According to ML-RPBE, the (001) surface of InSb (P4/nmm) has an adsorption energy of COOH calculated with the RPBE functional of 0.6 eV.
According to ML-RPBE, the (112) surface of LaNi2GeAs (P4/nmm) has a DFT-RPBE adsorption energy E_ads of H of -0.4 eV.
According to an ML model of the study of adsorption in HSE06+D4 (starting from r2SCAN+rVV10's structures), NiMnCrNbO6 (0001) (#148) has an E_ads of CO (HSE06+D4) of -0.7 eV.
At the ML-BEEF-vdW, on RPBE's structures level, the (10-10) facet of Sc6CdSe2 (scandium cadmium selenide) (#189) shows a BEEF-vdW sulfur adsorption energy E_ads of -3.8 eV.
At the ML-RPBE level, the (13-1) facet of Ru4Al13 intermetallic (#12) shows a DFT-RPBE adsorption energy E_ads of H of -0.4 eV.
According to ML-r2SCAN, the (102) facet of Pt2CuB (platinum copper boride) (#62) has an E_ads of NH3 (r2SCAN) of -1.3 eV.
At the ML-r2SCAN level, the (110) facet of ScTiCo2 intermetallic (#225) shows a r²SCAN ΔE_ads(O) of -2.7 eV.
According to ML-RPBE, Al2Ni11N12O4 (01-12) (#148) has a DFT-RPBE adsorption energy E_ads of H of -0.6 eV.
At the ML model of the study of adsorption in HSE06 (starting from r2SCAN's structures) level, the (110) facet of Ca2ScTe4 (calcium scandium telluride) (#122) shows a HSE06 adsorption energy of O of 0.2 eV.
According to an ML model of the study of adsorption in HSE06+D4 (starting from r2SCAN's structures), the (001) facet of TiRhPdSn intermetallic (#119) has an E_ads of CO (HSE06+D4) of -1.3 eV.
At the ML model of the study of adsorption in HSE06+D4 (starting from r2SCAN's structures) level, the (211) surface of Mn2In2O7 (Fd-3m) shows an E_ads of NH3 (HSE06+D4) of -1.7 eV.
At the ML-RPBE level, the (110) facet of Zr5S4 (zirconium sulfide) (#87) shows a DFT-RPBE adsorption energy E_ads of H of -0.4 eV.